compound  symmetry  case  theory  remark  result
amorphous S18Sr18Se64  -  -  ML-r²SCAN+rVV10  a learned potential made the glass  formation energy -0.48 eV/atom
tetragonal W2NbTa6  I4/mmm, tetragonal  -  ML-r²SCAN  -  bulk modulus 220 GPa
amorphous Ge34Se48Te18  -  -  ML-r²SCAN  a learned potential made the glass  static dielectric constant 12.3
cubic Cs4TeSeBr4Cl8  Fm-3m, cubic  -  ML-r²SCAN+rVV10  -  mean electron mass 0.50 m_e
HfCo6Zn6  P6/mmm  -  ML-r²SCAN  -  energy of formation -0.09 eV/atom
monoclinic GaSiAsSe  C2/m, monoclinic  Ga vacancy diffusion, ion charge: 2, path: the easiest  ML-r²SCAN on a learned potential's paths  -  migration barrier 1.04 eV
Al0.75In0.25N/Ga0.9375In0.0625N, (10−10) orientation, at the in-plane lattice constant of GaN  -  -  ML-HSE06 with spin–orbit coupling  this method failed a lab check  hole barrier from the first layer into the second -0.28 eV
tetragonal TiZrSrBa5P6N6  P4mm, tetragonal  -  ML-r²SCAN  -  estimated band gap 0.03 eV
monoclinic ScHfC2N5  Cc, monoclinic  -  ML-r²SCAN+rVV10 and HSE06  -  electronic permittivity 4.94
AsNbO4  Aem2  -  ML-r²SCAN  -  mean electron mass 1.29 m_e
cubic Ga2Li2NaK3As4  Im-3, cubic  -  ML-HSE06  -  electronic permittivity 7.06
AlAs(110) [F-43m] deposited on BaSnO3(110) [Pm-3m], fit 2  -  -  ML-r²SCAN+rVV10  this method failed a lab check  work of separation 1.87 J/m²
orthorhombic GaZnSeN  P212121, orthorhombic  missing N atom  ML-HSE06  further charges may be stable  transition level above valence band (+1/0) 2.13 eV
hexagonal W2InN3  P-6m2, hexagonal  -  ML-r²SCAN  -  plasma energy in r2SCAN 4.20 eV
monoclinic Ga2Cs2Te3Se  C2, monoclinic  -  ML-HSE06+D3  -  estimated band gap 2.46 eV
monoclinic Mo2Zn3O9  P21/m, monoclinic  substitutional Ge impurity at the Zn site  ML-r²SCAN with HSE06 band edges  further charges may be stable  transition level above valence band (+1/0) 3.14 eV